Approximate values from a learned model:

formula  space group  system  method  remark  result
CsGdSe₂  No. 166  -  ML-r2SCAN+rVV10  -  formation energy -2.0 eV/atom
Pb(001)/YOF(0001) (rhombohedral oxyfluoride structure) interface  -  -  ML-r2SCAN+rVV10 with HSE06 band edges  -  electron barrier 2.9 eV
AlPaO₄  No. 141  N_O  an ML model of the study of a defect (r2SCAN, against HSE06's band edges)  further charges may be stable  defect's formation energy in mid-gap, under the growth that favours it 2.1 eV
Al₀.₄₈Ga₀.₃₃K₀.₁₉O₁.₃₁ glass  -  -  ML-r2SCAN+rVV10  a learned potential made the glass  formation energy -2.6 eV/atom
(3 1 1̄) Hf₂Y₂C₃ surface  No. 12  -  an ML model of the study of adsorption in HSE06 (starting from r2SCAN's structures)  -  adsorption energy of O by HSE06 -3.0 eV
amorphous SiO₂/HfO₂ stack with an oxide layer whose cations are 75% vanadium and 25% magnesium  -  -  ML-r²SCAN  a learned potential made the glass; this method failed a lab check; the HfO2 is largely crystalline  threshold shift -0.20 V
SrCaAlTaO₆  No. 14  -  ML-r²SCAN  -  static dielectric constant 24
Fe₈Ti₃O₁₈  No. 143  -  ML-r2SCAN+U  -  formation energy -2.1 eV/atom
HfNiB  Cmcm  -  ML-r2SCAN, quasi-harmonic to first order  -  mean linear thermal expansion at 300 K by r2SCAN 8 10⁻⁶/K
monolayer Bi2Se3 on ZrC(100)  -  -  ML-r2SCAN+rVV10  -  unrelaxed work of separation 0.6 J/m²
CsY₂AsS₂  No. 164  -  ML-r²SCAN  -  mean linear thermal expansion at 300 K 14 ppm/K
BiAlO3/Y0.5Bi0.5Al0.25Lu0.75O3 on LaAl0.25Sc0.75O3(001)  -  -  an ML model of a dielectric-dependent hybrid + SOC  this method failed a lab check  hole barrier from the first layer into the second -0.5 eV
Ge11Te2H11S2F3  C2  -  ML-r2SCAN+rVV10  -  hole mass 1.4 m_e
LiSc₂Ti₂NbO₁₀  No. 38  -  ML-r²SCAN  without LO-TO splitting  highest zone-center phonon 859 cm-1
Si₀.₉₂Hf₀.₀₈Ox glass  -  -  ML-r²SCAN  a learned potential made the glass  static dielectric constant 4.3
Y₂Ni₂O₅  No. 15  -  ML-PBEsol+U  -  static dielectric constant 16
C₁₂H₈Br₂CuO₄  No. 14  -  ML-r2SCAN+rVV10  -  hole mass 9 m_e
(213̄0) CaNi₅ surface  No. 191  -  ML-r2SCAN+rVV10  -  work function 3.7 eV
Se₀.₆₃As₀.₁₉Si₀.₁₈ glass  -  -  an ML model of a learned potential  -  density 3.5 g/cm³
VP(101̄0)/CaCO₃(0001)  -  -  ML-r2SCAN+rVV10  this method failed a lab check  work of separation 0.5 J/m²
Sc₃MnRh₄  No. 166  -  ML-r²SCAN  -  bulk modulus 154 GPa
aluminum yttrium titanium oxynitride glass (Y/(Al+Y+Ti) = 0.36, Ti/(Al+Y+Ti) = 0.05, N/(N+O) = 0.28)  -  -  an ML model of a learned potential  -  density 4.0 g/cm³
C14H21NO  P21  -  ML-r2SCAN+rVV10  -  formation energy -0.1 eV/atom
SiSnHg4Se2S6  Cc  -  ML-r2SCAN+rVV10  -  hole mass 1.3 m_e